# Predictions of a model fitted to DFT for real and hypothetical materials (not calculations)

Zr2InRu3PtAu7 in P21/m by ML-DFT (r2SCAN) -> G 47.7 GPa
Co3Ir in Pnma by ML-DFT (r2SCAN) -> G 93 GPa
CeMgNbGePt3 in P1 by ML-DFT (r2SCAN) -> G 48.0 GPa
Nd4TaN5 in C2/m by ML-DFT (r2SCAN) -> G 109 GPa
Ba8NaBi2B2HO in I4/mmm by ML-r2SCAN+rVV10 -> G 17.3 GPa
Pt4Ge4As3Te in P4mm by ML-DFT (r2SCAN) -> G 52 GPa
CuSc5S4 in C2/m by ML-DFT (r2SCAN) -> G 58 GPa
Sn3PS2 in I4/mmm by ML-r2SCAN+rVV10 -> G 31.6 GPa
Y10Ag3Ga3 in P-62m by ML-DFT (r2SCAN) -> G 29.2 GPa
Al2Te2O7 in Fd-3m by ML-DFT (r2SCAN) -> G 102 GPa
HfPdAu in I4mm by ML-DFT (r2SCAN) -> G 65 GPa
Ta2AsWS8 in Pmm2 by ML-r2SCAN+rVV10 -> G 27.0 GPa